Estimates, from a fitted model

ML-estimated band-gap energy [eV]:
SbPSe 1.21
Ba2MgN2 1.22
ClITe 1.71
Cu2CdGeS3Se 1.86
Cs2PbI2Cl2 2.78
Sb0.9Cu0.1Se 0.85
Ga0.91In0.09Se 1.98
HFe(MoO4)2 2.26
Sb3CoTeO9 2.74
Hg6Bi5I7 1.42
PbMo0.27W0.73O4 (I41/a) 3.74
K8Ca16.58Cu1.42Sb28 0.66
Al4SiS7 3.74
Li4Dy6Si6Mo2O29 3.46
ScKSe2 2.43
K3InAs2 0.95
Rb6Zr2Si3Ge4O21 5.50
GdEr3S6 2.09
PbIn0.03Bi0.97O2I 2.38
Si0.04Ge0.96 0.76
Rb2Zn(SnS3)2 2.74
NaCl0.3F0.7 9.05
Cs3Cu20S0.08Te12.92 0.70
TaP0.94Cl0.06O4 3.91
CsKTeO4 3.73
PrMnSe3 (No. 62) 0.84
Cd0.2Ga0.8Sb0.76Te0.24 0.78
Sm2CuSi4O12 3.68
LiS3 2.27
Si3.85B0.15P4Ru 1.88
Ge0.11Sn0.89Bi2Te4 0.18
In0.18Ga0.82As 1.15